This document contains no calculations or measurements, only machine-learned estimates of what each named method would give. Some random noise has been added.

System: monoclinic ZrO2 with interstitial Mn sitting right next to Ge at a site normally held by Zr; functional: estimated HSE06; binding energy (separated minus paired, all defects neutral): 1.9 eV.
Density functional theory with estimated r2SCAN puts the film-substrate work of separation (including relaxation, with the impurity remaining on the surface where it is more stable) for a layer of Ni(111) on a substrate of spinel-type MgGa2O4(001) with an amount of B equivalent to 0.68 ML sandwiched between them (remark: not checked against measurements) at 1.4 J/m².
Estimated r2SCAN predicts the work of separation (relaxed, with the impurity staying on whichever surface gives the lower energy) for V(110) on Zr-ended 211 MAX-type Zr2SnC(0001) with 1.1e15 atoms/cm² of Ti between them (remark: not checked against measurements) to be 3.1 J/m².
For the overall cluster binding energy (all species neutral, positive when more stable than the fully separated parts) of the Al3CV cluster in Si (Fd-3m), estimated HSE06 yields 4.0 eV.
Method: estimated r2SCAN; property: work of adhesion (energy per area to part the interface into relaxed surfaces, leaving the impurity where the energy is lower); structure: W(110) on TiC(110) (rock salt structure) with 3.8 atoms of S per square nanometre between them (remark: not checked against measurements); value: 2.6 J/m².
This section concerns P occupying one O site and substitutional Bi on the Ga site in adjacent positions in the Ga2O3 (C2/m) lattice, whose defect-pair binding energy (all species neutral, positive for attraction) in estimated HSE06 is 2.27 eV.
According to estimated r2SCAN, the best-site segregation energy (interface minus semiconductor interior) for the ZrGe/Si(001) interface with an interstitial Ag atom (remark: an idealized interface) equals -3.55 eV.
In estimated r2SCAN+rVV10, the relaxed film-substrate work of separation associated with HfSi2(111) (C49 structure) coated with Nb(110), with 13.2 O atoms per square nanometre at the boundary (remark: this method has passed no lab check, and failed one on pairs that react) is 1.1 J/m².
The short answer is that the estimated HSE06 pair dissociation energy (energy needed to split the neutral pair into isolated neutral defects) for Cu on the Ge sublattice next to the Si-on-Ge substitution in Ge is 0.0 eV.
In the case of the centre in In0.5Ga0.5As, with In and Ga in alternate (001) planes (the real alloy is mostly random) resulting from the capture of Hf at an interstitial site by the As monovacancy, the neutral-pair binding energy from estimated HSE06 is 1.5 eV.
The table lists the estimated HSE06 defect-pair binding energy for Cr at an interstitial site as a nearest neighbour of the C interstitial in Ge (Fd-3m) (remark: all defects neutral) as 2.56 eV.
For a system consisting of an interstitial Pt atom attached to the vacancy-dopant cluster Te3V in Ge, the estimated HSE06 attachment energy (one extra neutral interstitial joining a neutral cluster, positive if bound) is 2.0 eV.
Next is Zn on the Si sublattice sitting between the MoB (relaxed from COD 9008953) film and the SiGe(001) surface (remark: an idealized interface), where estimated r2SCAN puts the interface segregation energy at about -1.6 eV.
Estimated pair binding energy for the B_i defect directly beside an extra Cr atom between lattice sites in β-Si3N4 (remark: all defects neutral) (estimated HSE06): 2.29 eV.
Note that the estimated r2SCAN best-site segregation energy (interface minus semiconductor interior) for Cr on Si(001) with interstitial Mo at the interface (remark: an idealized interface) is -2.6 eV.
For the relaxed separation work of Ni(001) on matlockite-type BiOCl(001) with 5.3e14 atoms/cm² of F where the two meet (remark: this method failed a lab check: a work of adhesion's change between two substrates), estimated r2SCAN+rVV10 yields 0.7 J/m2.
[estimated r2SCAN] The relaxed separation energy per unit area for an interface holding a sheet density of 7.1e14 C atoms per cm² between Rh(111) and rhombohedral perovskite-type LaAlO3(10-10) (remark: not checked against measurements) is 0.6 J/m2.
